Estimated by a model fitted to DFT

compound & symmetry & case & method & result \\
\hline
θ-Al2O3 & - & Si_O-Ti_Al complex & surrogate HSE06 & binding energy (positive if they attract) (Si_O(0) + Ti_Al(+1) → Si_O–Ti_Al(+1)) 0.78 eV \\
rutile GeO2 & P42/mnm & Zn in place of one Ge atom beside Sb at a Ge site & ML-predicted HSE06 & association energy for Sb_Ge(+1) + Zn_Ge(-1) → Sb_Ge–Zn_Ge(0) 0.65 eV \\
C & Fd-3m & O_C-Be_i pair & ML-estimated HSE06 & energy gain upon O_C(0) + Be_i(0) → O_C–Be_i(0) 3.77 eV \\
wurtzite GaN & - & P on the N sublattice directly beside the Ni interstitial & ML-HSE06 & energy gain upon P_N(0) + Ni_i(+1) → P_N–Ni_i(+1) 0.26 eV \\
SiGe, ordered as zinc blende (the real alloy is random) & - & C on the Si site next to Ga at a Ge site & surrogate HSE06 & stabilization energy of the pair in C_Si(0) + Ga_Ge(-1) → C_Si–Ga_Ge(-1) 0.24 eV \\
MgO & Fm-3m & Zn_Mg-Mg_i complex & estimated HSE06 & equilibrium binding energy at the valence band's top -0.63 eV \\
silicon & - & Co interstitial immediately neighbouring the Sb_Si substitutional defect & surrogate HSE06 & binding energy evaluated at the valence band's top -0.46 eV \\
c-In2O3 & - & P substituting for O directly beside the Sn_In substitutional defect & ML-predicted HSE06 & binding energy (positive if they attract) (P_O(+1) + Sn_In(+1) → P_O–Sn_In(+2)) -0.11 eV \\
zinc-blende GaAs & - & Te_As-Co_i pair & ML-estimated HSE06 & binding energy of the complex formed via Te_As(+1) + Co_i(+1) → Te_As–Co_i(+2) -0.36 eV \\
monoclinic Ga2O3 & - & F on O's site next to La on Ga's site & ML-HSE06 & pair binding energy (F_O(+1) + La_Ga(0) → F_O–La_Ga(+1)) 0.25 eV \\
HfZrO4 & Pc & Lu_Zr-S_O pair, an ordered alloy & ML-predicted HSE06 & binding energy (positive if they attract) (Lu_Zr(-1) + S_O(+6) → Lu_Zr–S_O(+5)) 1.25 eV \\
germanium & - & Cu on Ge's site next to N on Ge's site & ML-HSE06 & binding energy for Cu_Ge(-1) + N_Ge(+1) → Cu_Ge–N_Ge(0) 1.32 eV \\